Estimates, from a fitted model

For each compound: ML-estimated bulk modulus [GPa]; ML-estimated temperature of fusion [kelvin]
manganese diantimonide (P6/mmm), 48.3 1002
Al2Cr3C, 163 1617
Gd2ZrSe5, 73 1764
Ce2SI, 52 1833
GaCu2S4, 69 1050
Y2SrGa2O7 (I4/mmm), 159 1923
Cs2Sn0.2Pd0.8I6, 12.2 669
B2Hg3S6, 23.0 730
Na2RhO3, 92 1215
K(FeBi3)4, 49.5 771
Mg4PrP12, 58 1297
Ti(NiO2)2, 184 2041
Sc0.9Zr0.1F3.4, 68 1510
V0.6768Nb0.4512Se2, 56 1454
Y0.9Gd0.1BO3, 160 1887
CrPd2, 166 1724
TiAl4Pb2Se4O18, 49.9 1186
C2As0.03N2.97, 16.6 494
Sn0.42Al0.58O2, 212 1887
Ba2Sb, 28.0 1494
BaTi(SiS3)3, 35.8 1257
BaSb, 31.4 1451
Mo0.82W0.18Te2 (Pmn21), 34.5 1341
Sc2ZnAg4Te2Se4, 52 1194